Estimates, from a fitted model

For each compound: ML-estimated band gap [electronvolts]; ML-estimated thermal conductivity [W/(m K)]; ML-estimated Debye temperature [K]
Be2CsB3O7: 7.59 3.71 464
CdNd2S4: 2.36 1.90 242
CrLa2Sr6O12: 2.57 1.43 369
AlGaPbS4: 2.64 1.01 242
Mg2AgGaTe3.2S0.8: 2.02 0.93 199
LiBr0.92Cl0.08: 7.32 1.30 264
K2AgSbSe4 (P-1): 1.59 0.55 155
LiB8.46Al0.54PbO15: 4.79 3.07 550
BiV2AlO8: 2.43 2.10 398
Sr4Bi1.9Nd0.1O: 0.93 0.87 209
Zn4MgTe4Se: 2.36 2.76 224
Nb2Be3Se9: 1.41 2.41 228
P3Ir2Se3: 1.26 16.6 374
Zn0.89Mn0.11Te (F-43m): 2.30 3.90 210
Hg0.75Cd0.25Te: 0.13 1.07 142
SbZnSe0.2S0.8O: 2.10 1.32 242
BaSiAg2Se3S: 1.95 0.422 186
K4As2PdS8: 1.73 1.13 211
Rb2HfBr6: 3.97 0.60 130
Pt0.96Cd0.04S2: 0.97 45.5 248
Cd3Y2GdSb2P3: 0.61 1.63 242
Se8SmV2Y: 0.78 1.24 215
CaI1.2Cl0.8: 6.28 1.72 160
Ni0.1Zn1.9Te3O8: 3.55 1.49 261
Zr3SiO8: 5.69 5.0 534
Gd4In0.8Ga0.2SbS9: 2.16 0.73 263
Sn2SbS0.39Se1.61I3: 1.51 0.431 140
Ca2H0.5NF0.5: 2.63 2.88 495
CdSe0.75Te0.25: 1.49 3.20 175
Na0.53Cs0.47AsSe2: 1.81 0.66 153
PrPSe4: 2.00 1.22 202
Pb2FeGe2Se6O: 1.39 0.63 179